ZnTe$_{0.1875}$Se$_{0.8125}$–Cd$_{0.125}$Mg$_{0.875}$Se$_{0.9375}$Te$_{0.0625}$ heterointerface grown on Zn$_{0.0625}$Cd$_{0.9375}$Se(110)
functional: ML-HSE06 + SOC
remark: this method failed a lab check
valence band lineup (ZnSe$_{0.8125}$Te$_{0.1875}$ measured from Cd$_{0.125}$Mg$_{0.875}$Se$_{0.9375}$Te$_{0.0625}$): 0.88 eV

GaAs/In0.625Ga0.375P on AlAs0.9375P0.0625(001)
functional: ML-HSE06 + SOC
remark: this method failed a lab check
valence band lineup (GaAs measured from In$_{0.625}$Ga$_{0.375}$P): 0.42 eV

In0.625Ga0.375As/In0.75Ga0.25P on GaAs(001)
functional: ML-HSE06 + SOC
remark: this method failed a lab check
valence band lineup (In$_{0.625}$Ga$_{0.375}$As measured from In$_{0.75}$Ga$_{0.25}$P): 0.60 eV

Al$_{0.9375}$Ga$_{0.0625}$As$_{0.3125}$Sb$_{0.6875}$–In$_{0.4375}$Al$_{0.375}$Ga$_{0.1875}$As$_{0.75}$Sb$_{0.25}$ heterointerface grown on InP(001)
functional: ML-HSE06 + SOC
remark: this method failed a lab check
valence band lineup (Al$_{0.9375}$Ga$_{0.0625}$As$_{0.3125}$Sb$_{0.6875}$ measured from In$_{0.4375}$Al$_{0.375}$Ga$_{0.1875}$As$_{0.75}$Sb$_{0.25}$): 0.09 eV

Al$_{0.25}$Ga$_{0.75}$As$_{0.75}$Sb$_{0.25}$–AlAs$_{0.3125}$P$_{0.1875}$Sb$_{0.5}$ heterointerface grown on GaSb(001)
functional: ML-HSE06 + SOC
remark: this method failed a lab check
valence band lineup (Al$_{0.25}$Ga$_{0.75}$As$_{0.75}$Sb$_{0.25}$ measured from AlAs$_{0.3125}$P$_{0.1875}$Sb$_{0.5}$): 0.33 eV

GaN–Zn$_{0.75}$Mg$_{0.25}$O heterointerface grown on GaN(0001)
functional: ML-HSE06 + SOC
remark: this method failed a lab check
valence band lineup (GaN measured from Mg$_{0.25}$Zn$_{0.75}$O): 0.13 eV

ZnSe–Al$_{0.8125}$In$_{0.1875}$As heterointerface grown on GaAs(001)
functional: ML-HSE06 + SOC
remark: this method failed a lab check
valence band lineup (ZnSe measured from In$_{0.1875}$Al$_{0.8125}$As): -0.61 eV

Ga$_{0.8125}$In$_{0.1875}$As–In$_{0.25}$Al$_{0.5625}$Ga$_{0.1875}$As$_{0.25}$Sb$_{0.75}$ heterointerface grown on InP(001)
functional: ML-HSE06 + SOC
remark: this method failed a lab check
valence band lineup (In$_{0.1875}$Ga$_{0.8125}$As measured from In$_{0.25}$Al$_{0.5625}$Ga$_{0.1875}$As$_{0.25}$Sb$_{0.75}$): -0.39 eV

In$_{0.4375}$Al$_{0.125}$Ga$_{0.4375}$As–AlSb$_{0.25}$As$_{0.75}$ heterointerface grown on GaAs(001)
functional: ML-HSE06 + SOC
remark: this method failed a lab check
valence band lineup (In$_{0.4375}$Al$_{0.125}$Ga$_{0.4375}$As measured from AlAs$_{0.75}$Sb$_{0.25}$): 0.14 eV

AlP$_{0.75}$As$_{0.25}$–Ga$_{0.75}$Al$_{0.25}$As heterointerface grown on In$_{0.125}$Al$_{0.875}$As(001)
functional: ML-HSE06 + SOC
remark: this method failed a lab check
valence band lineup (AlAs$_{0.25}$P$_{0.75}$ measured from Al$_{0.25}$Ga$_{0.75}$As): -0.63 eV

InP$_{0.0625}$As$_{0.9375}$–Al$_{0.1875}$In$_{0.8125}$P heterointerface grown on InAs$_{0.5}$P$_{0.5}$(001)
functional: ML-HSE06 + SOC
remark: this method failed a lab check
valence band lineup (InAs$_{0.9375}$P$_{0.0625}$ measured from In$_{0.8125}$Al$_{0.1875}$P): 0.42 eV

Al$_{0.375}$Ga$_{0.625}$As$_{0.25}$Sb$_{0.75}$–InP$_{0.5}$As$_{0.5}$ heterointerface grown on InAs$_{0.25}$P$_{0.75}$(001)
functional: ML-HSE06 + SOC
remark: this method failed a lab check
valence band lineup (Al$_{0.375}$Ga$_{0.625}$As$_{0.25}$Sb$_{0.75}$ measured from InAs$_{0.5}$P$_{0.5}$): 0.60 eV

Al$_{0.625}$Ga$_{0.375}$As$_{0.5}$P$_{0.375}$Sb$_{0.125}$–Si$_{0.34375}$Ge$_{0.5625}$Sn$_{0.09375}$ heterointerface grown on Si$_{0.625}$Ge$_{0.375}$(110)
functional: ML-HSE06 + SOC
remark: this method failed a lab check
valence band lineup (Al$_{0.625}$Ga$_{0.375}$As$_{0.5}$P$_{0.375}$Sb$_{0.125}$ measured from Si$_{0.34375}$Ge$_{0.5625}$Sn$_{0.09375}$): -0.77 eV

In0.5Ga0.5P/In0.25Al0.75As0.375Sb0.625 on InAs(001)
functional: ML-HSE06 + SOC
remark: this method failed a lab check
valence band lineup (In$_{0.5}$Ga$_{0.5}$P measured from In$_{0.25}$Al$_{0.75}$As$_{0.375}$Sb$_{0.625}$): -0.18 eV

Si0.59375Ge0.375Sn0.03125/Si0.40625Ge0.59375 on Ge(001)
functional: ML-HSE06 + SOC
remark: this method failed a lab check
valence band lineup (Si$_{0.59375}$Ge$_{0.375}$Sn$_{0.03125}$ measured from Si$_{0.40625}$Ge$_{0.59375}$): -0.09 eV

In$_{0.875}$Ga$_{0.125}$As$_{0.625}$P$_{0.375}$–Al$_{0.3125}$In$_{0.6875}$P heterointerface grown on InP(001)
functional: ML-HSE06 + SOC
remark: this method failed a lab check
valence band lineup (In$_{0.875}$Ga$_{0.125}$As$_{0.625}$P$_{0.375}$ measured from In$_{0.6875}$Al$_{0.3125}$P): 0.40 eV

In$_{0.4375}$Al$_{0.5625}$As$_{0.4375}$P$_{0.5625}$–Si$_{0.71875}$Ge$_{0.21875}$Sn$_{0.0625}$ heterointerface grown on GaAs(110)
functional: ML-HSE06 + SOC
remark: this method failed a lab check
valence band lineup (In$_{0.4375}$Al$_{0.5625}$As$_{0.4375}$P$_{0.5625}$ measured from Si$_{0.71875}$Ge$_{0.21875}$Sn$_{0.0625}$): -0.60 eV

Al$_{0.5}$In$_{0.5}$As–Cd$_{0.6875}$Hg$_{0.3125}$S heterointerface grown on InP(001)
functional: ML-HSE06 + SOC
remark: this method failed a lab check
valence band lineup (In$_{0.5}$Al$_{0.5}$As measured from Hg$_{0.3125}$Cd$_{0.6875}$S): 0.81 eV

Ga$_{0.625}$In$_{0.375}$Sb–InP$_{0.25}$As$_{0.75}$ heterointerface grown on GaSb(001)
functional: ML-HSE06 + SOC
remark: this method failed a lab check
valence band lineup (In$_{0.375}$Ga$_{0.625}$Sb measured from InAs$_{0.75}$P$_{0.25}$): 0.76 eV

AlP$_{0.125}$As$_{0.875}$–Al$_{0.25}$Ga$_{0.75}$As$_{0.5625}$Sb$_{0.4375}$ heterointerface grown on GaAs(001)
functional: ML-HSE06 + SOC
remark: this method failed a lab check
valence band lineup (AlAs$_{0.875}$P$_{0.125}$ measured from Al$_{0.25}$Ga$_{0.75}$As$_{0.5625}$Sb$_{0.4375}$): -1.14 eV

In$_{0.5}$Ga$_{0.5}$As$_{0.75}$P$_{0.25}$–Hg$_{0.1875}$Zn$_{0.8125}$Se$_{0.8125}$Te$_{0.1875}$ heterointerface grown on InP(110)
functional: ML-HSE06 + SOC
remark: this method failed a lab check
valence band lineup (In$_{0.5}$Ga$_{0.5}$As$_{0.75}$P$_{0.25}$ measured from Hg$_{0.1875}$Zn$_{0.8125}$Se$_{0.8125}$Te$_{0.1875}$): 0.42 eV

AlSb$_{0.1875}$P$_{0.8125}$–Al$_{0.8125}$In$_{0.1875}$P heterointerface grown on GaP(001)
functional: ML-HSE06 + SOC
remark: this method failed a lab check
valence band lineup (AlP$_{0.8125}$Sb$_{0.1875}$ measured from In$_{0.1875}$Al$_{0.8125}$P): 0.61 eV

In$_{0.375}$Ga$_{0.625}$As$_{0.8125}$Sb$_{0.1875}$–Hg$_{0.5}$Cd$_{0.5}$S$_{0.625}$Se$_{0.375}$ heterointerface grown on In$_{0.375}$Al$_{0.4375}$Ga$_{0.1875}$Sb(001)
functional: ML-HSE06 + SOC
remark: this method failed a lab check
valence band lineup (In$_{0.375}$Ga$_{0.625}$As$_{0.8125}$Sb$_{0.1875}$ measured from Hg$_{0.5}$Cd$_{0.5}$S$_{0.625}$Se$_{0.375}$): 0.81 eV

Ge$_{0.6875}$Si$_{0.3125}$–Ge heterointerface grown on Si$_{0.625}$Ge$_{0.375}$(001)
functional: ML-HSE06 + SOC
remark: this method failed a lab check
valence band lineup (Si$_{0.3125}$Ge$_{0.6875}$ measured from Ge): -0.33 eV

Ga$_{0.3125}$In$_{0.6875}$P–ZnTe heterointerface grown on GaSb(001)
functional: ML-HSE06 + SOC
remark: this method failed a lab check
valence band lineup (In$_{0.6875}$Ga$_{0.3125}$P measured from ZnTe): -0.06 eV

GaSb–GaSb$_{0.5}$As$_{0.5}$ heterointerface grown on InP(001)
functional: ML-HSE06 + SOC
remark: this method failed a lab check
valence band lineup (GaSb measured from GaAs$_{0.5}$Sb$_{0.5}$): 0.46 eV

GaAs–Ge$_{0.6875}$Si$_{0.3125}$ heterointerface grown on Si(001)
functional: ML-HSE06 + SOC
remark: this method failed a lab check
valence band lineup (GaAs measured from Si$_{0.3125}$Ge$_{0.6875}$): -0.24 eV

GaSb$_{0.6875}$As$_{0.3125}$–AlAs heterointerface grown on InP(001)
functional: ML-HSE06 + SOC
remark: this method failed a lab check
valence band lineup (GaAs$_{0.3125}$Sb$_{0.6875}$ measured from AlAs): 1.03 eV

Mg$_{0.0625}$Zn$_{0.9375}$Te–Al$_{0.5}$In$_{0.5}$Sb heterointerface grown on In$_{0.375}$Al$_{0.625}$As(001)
functional: ML-HSE06 + SOC
remark: this method failed a lab check
valence band lineup (Zn$_{0.9375}$Mg$_{0.0625}$Te measured from In$_{0.5}$Al$_{0.5}$Sb): -0.79 eV

Si$_{0.875}$Ge$_{0.03125}$Sn$_{0.09375}$–Ge$_{0.03125}$Si$_{0.96875}$ heterointerface grown on Si$_{0.25}$Ge$_{0.75}$(001)
functional: ML-HSE06 + SOC
remark: this method failed a lab check
valence band lineup (Si$_{0.875}$Ge$_{0.03125}$Sn$_{0.09375}$ measured from Si$_{0.96875}$Ge$_{0.03125}$): 0.09 eV

Al0.9375Ga0.0625As0.5P0.5/In0.625Al0.375As0.375P0.625 on InP(110)
functional: ML-HSE06 + SOC
remark: this method failed a lab check
valence band lineup (Al$_{0.9375}$Ga$_{0.0625}$As$_{0.5}$P$_{0.5}$ measured from In$_{0.625}$Al$_{0.375}$As$_{0.375}$P$_{0.625}$): -0.06 eV

In0.75Ga0.25As/InP on AlSb(001)
functional: ML-HSE06 + SOC
remark: this method failed a lab check
valence band lineup (In$_{0.75}$Ga$_{0.25}$As measured from InP): 0.30 eV